compound  space group  functional  electron effective mass [m_e]
Ni2SiO4 olivine  -  ML-r2SCAN+U  11
Mg2NpO4 (magnesium neptunium oxide)  Pbam  ML-r²SCAN  8
BeCaLi2CsP3O11  P-3m1  ML-r²SCAN  0.5
TiSr2SiO6  P4/mmm  ML-r²SCAN  0.8
KCsSiOSeS  C2/m  ML-r2SCAN+rVV10  0.4
ThTiS4 (thorium titanium sulfide)  I41md  ML-r²SCAN  2.1
Li4UF8  Pnma  ML-r2SCAN+U  34